According to ML-DFT (r2SCAN), Nb9Ni2S6 (P-62m, hexagonal) has a L* (CIELAB colour) of 75.

At the ML-DFT (r2SCAN) level, Mo2N3 (Cm, monoclinic) shows a L* (CIELAB colour) of 72.

At the ML-DFT (r2SCAN) level, AlZn2PdSc4 (R-3m, rhombohedral) shows a L* (CIELAB colour) of 75.

According to ML-DFT (r2SCAN), Hf7B6GeN2 (R3, rhombohedral) has a L* (CIELAB colour) of 75.

According to ML-DFT (r2SCAN), Os2Ni3Zr6Hf9 (P2/c, monoclinic) has a L* (CIELAB colour) of 78.

According to ML-DFT (r2SCAN), Cu3Pt9As5 (P-62m, hexagonal) has a L* (CIELAB colour) of 78.

According to ML-DFT (r2SCAN), Ta6SnGe (Pm-3) has a L* (CIELAB colour) of 79.

At the ML-DFT (r2SCAN) level, ordered Ba0.5Sr0.5MgGe (P4mm, tetragonal) shows a L* (CIELAB colour) of 77.

According to ML-DFT (r2SCAN), Ni2Y2Ge (C2/c, monoclinic) has a L* (CIELAB colour) of 77.

At the ML-DFT (r2SCAN) level, PtMn2Cr (I4/mmm, tetragonal) shows a L* (CIELAB colour) of 78.

At the ML-r²SCAN+rVV10 level, VSnPt2Se6 (P1, triclinic) shows a L* (CIELAB colour) of 71.

According to ML-DFT (r2SCAN), Li2Ca2LaSb5Pt2 (C2/m, monoclinic) has a L* (CIELAB colour) of 71.

At the ML-DFT (r2SCAN) level, Rh3Pd3Al2Ti4Mg4 (P2221, orthorhombic) shows a L* (CIELAB colour) of 78.

According to ML-DFT (r2SCAN), Mn5NiS8 (F-43m, cubic) has a L* (CIELAB colour) of 64.

At the ML-DFT (r2SCAN) level, IrSrO3 (C2/m, monoclinic) shows a L* (CIELAB colour) of 48.

According to ML-DFT (r2SCAN), Ir3Rh3Sc2B4 (P-3m1, trigonal) has a L* (CIELAB colour) of 76.